# Approximate values from a learned model for known or invented materials (not simulated directly)

1. AgGaMo2O8(001) surface in #15: ML-r2SCAN+rVV10 specific surface energy 0.57 J/m^2
2. V3O4(01-18) surface in #166: ML-RPBE CO adsorption energy using the revised PBE functional of Hammer, Hansen and Nørskov -1.04 eV
3. β-(AlxGa1−x)2O3 (x = 0.375)/β-(InxGa1−x)2O3 (x = 0.125) interface on β-Al0.25Ga1.75O3(−201): an ML model of a dielectric-dependent hybrid with spin–orbit coupling (remark: this method failed a lab check) band offset VBM(β-Al0.75Ga1.25O3) − VBM(β-In0.25Ga1.75O3) -0.26 eV
4. MgRu2NiSi2(001) surface in #115: ML-r2SCAN specific surface energy 1.40 J/m^2
5. Li3Mg2Ni6O14 in #63: ML-r2SCAN+U ΔEf -1.49 eV per atom
6. PtV2Te4 in C2/m: ML-r2SCAN predicted band gap 0.00 eV
7. MnAuBr4 in P-1: ML-r2SCAN+U hole effective mass 1.80 mₑ
8. Ca4CdSe5 in #156, neutral Se vacancy defect (VSe), μ_Se at the Se-rich limit: ML-r2SCAN+rVV10 ΔEf 3.10 eV
9. Be2SnSiAs4 in #82: ML-r2SCAN hole effective mass 0.33 mₑ
10. TaAu5Zn6 in #71: ML-r2SCAN predicted band gap 0.00 eV
11. Zr3TaGe3Ru18Rh3(12-32) surface in #148: ML-r2SCAN E_vac − EF 4.45 eV
12. B30Co52Fe11Si7 amorphous alloy: ML-r2SCAN (remark: a learned potential made the glass) E_form -0.07 eV per atom
13. bilayer TiTeSe4: ML-r2SCAN+rVV10 (remark: this method failed a lab check) interfacial work of separation 0.293 J/m^2
14. Cr-doped Rh at 400 K: ML-r2SCAN grain-boundary segregation free energy ΔG_seg -0.12 eV
15. PbB4S7 in Pmn21, (100) surface, from the bulk band edges: ML-HSE06 E_vac − E_VBM 5.85 eV
16. Zn2TaN3 in #14: ML-r2SCAN compression modulus 157 GPa
17. Ni in #213, Ti as a dilute alloying solute: ML-r2SCAN solution energy referenced to the solute's elemental chemical potential -1.37 eV
18. Hf2Al7Ni2Au4 in #166: ML-r2SCAN bulk resistivity at room temperature 18.3 micro-ohm cm
19. Tl(0001) on SiC(110) (zinc blende structure): ML-r2SCAN+rVV10 (remark: this method failed a lab check) ideal work of separation (W_sep) 1.34 J/m^2
20. AgCoS2 in #160, one silver and one cobalt atom with their lattice sites swapped, charge: 0: ML-r2SCAN antisite pair formation energy (nearby sites) 2.34 eV
21. KSr2TiCu3Ru8Sn4 in #123: ML-r2SCAN+rVV10 rigidity modulus 32.1 GPa
22. monolayer PtS2 on Ti3C2Cl2: ML-r2SCAN+rVV10 rigid work of separation 0.23 J/m^2
23. film of cubic YP(100) on orthorhombic MoO3(100): ML-r2SCAN+rVV10 with HSE06 band edges (remark: this method failed a lab check) Schottky barrier Φn 0.31 eV
24. Ba2SiO4 in P21/c: ML-r2SCAN (remark: without LO-TO splitting) highest phonon wavenumber at q = 0 (without LO–TO splitting) 928 cm-1